Surrogate-model predictions

- Pm-3m TmIn3(110)/P6_3/mmc Ru2B3(10-11) stack: ML-estimated r2SCAN+rVV10 work of separation (WoS) 2.9 J/m²
- R-3 MnTiO3(0001)/Fd-3m C(111) stack: ML-estimated r2SCAN+rVV10 work of separation (WoS) 1.35 J/m²